Neural-network predictions for materials that may not exist (not simulated directly):

ML-r²SCAN+rVV10 run on NiPS3 (R-3), neutral S vacancy, S-rich finished: formation energy = 1.59 eV
ML-r²SCAN+rVV10 run on TiPbO4 (C2/c, #15) finished: formation energy = -2.16 eV/atom
ML-DFT-r2SCAN run on a-SiO2/a-HfO2 (Sm oxide layer) (remark: a learned potential made the glass; this method failed a lab check; the HfO2 is largely crystalline) finished: threshold shift = -0.492 V
ML-r²SCAN+rVV10 run on V3LaO9(31-1) surface (C2/m, #12) finished: ionization potential = 7.78 eV
ML-DFT-r2SCAN run on Sr16SiGe3Pt12 (P6_3/mmc, #194) finished: formation energy = -0.86 eV/atom
ML-r²SCAN with hybrid band edges run on a-Y0.5Zr0.5O1.5N0.17 on top of monolayer WSe2 (remark: a learned potential made the glass; this method failed a lab check) finished: electron barrier = 2.15 eV
ML-DFT-r2SCAN run on Fe2B on AlGaN2(000-1) finished: interface energy = 3.06 J/m²
ML-DFT-r2SCAN run on LaAgAl3 (Cmcm) finished: estimated band gap = 0.00 eV